Output of a DFT surrogate for materials that may not exist (not first-principles results):

MnCo2Sn2Al5 in R-3m, neutral Mn vacancy | ML-r2SCAN | vacancy-induced change in total magnetic moment: 3.037 μB
ZnMgSe (Zn content 68.75%)/InGaP (In content 18.75%) heterojunction on GaAs(110) | ML-HSE06+SOC | predicted Eg(Zn0.6875Mg0.3125Se): 2.61 eV
orthorhombic lutetium molybdate | ML-r2SCAN with independent particles and HSE06's gap | Abbe number: 29.8
P2S3 (diphosphorus trisulfide) in P-3m1, #164 | ML-r2SCAN+rVV10 | F_vib(100 K): 41.4 meV per atom
Si0.8125Ge0.09375Sn0.09375/SiGe (Ge content 25%) heterojunction on CdS(001) | ML-HSE06+SOC | predicted Eg(Si0.75Ge0.25): 0.460 eV
BaPdZn in P-6m2 | ML-r2SCAN | resistivity × MFP along the best axis: 17.4 ×10⁻¹⁶ Ω m²
AgSr5Ge4 in P4/mmm, #123 | ML-r2SCAN | electronic density of states at the Fermi level N(EF): 0.404 per eV per atom
LiMg2AlS4 in I-4 | ML-r2SCAN | F_vib(50 K): 50.4 meV per atom
CuRuMg4Ca2 in R-3m, #166 | ML-r2SCAN | bare intraband plasma frequency ħω_p: 4.09 eV
Si10H14Br2ClN in P-1, #2 | ML-r2SCAN+rVV10 | elastic constant C66: 5.3 GPa
Zn3InPd4 in R3, #146 | ML-r2SCAN | absorption cross section per unit volume of a small sphere in water from 400 to 700 nm: 26.1 μm²/μm³
AmGeSO4 in Pma2 | ML-r2SCAN | cohesive energy: 4.92 eV/atom